Approximate values from a learned model for materials that may not exist (not first-principles results)

ML-r2SCAN run on trigonal Mg1 S1 Te1 Zn1 (P3m1) finished: specific heat at constant volume at 298 K = 0.37 J/g·K
ML-r²SCAN+U run on RaCo2V2O8 (I41cd) finished: specific heat at constant volume at 298 K = 0.43 J/g·K
ML-r2SCAN run on monoclinic Bi2 Ho3 O20 Ta5 (C2/c) finished: specific heat at constant volume at 298 K = 0.27 J/g·K
ML-r²SCAN+rVV10 run on monoclinic Ba2 Ca1 Se4 Sr1 (P2/m) finished: specific heat at constant volume at 298 K = 0.27 J/g·K
ML-r2SCAN run on cubic Al6 Co2 Cr24 Ti1 (F4̄3m) finished: specific heat at constant volume at 298 K = 0.46 J/g·K
ML-r2SCAN run on triclinic Cu5 I2 O10 (P1̄) finished: specific heat at constant volume at 298 K = 0.45 J/g·K
ML-r2SCAN run on trigonal Ag1 Cd1 Na1 S2 (P3m1) finished: specific heat at constant volume at 298 K = 0.38 J/g·K
ML-r2SCAN run on Zn2YbNbO6 (P21/c) finished: specific heat at constant volume at 298 K = 0.40 J/g·K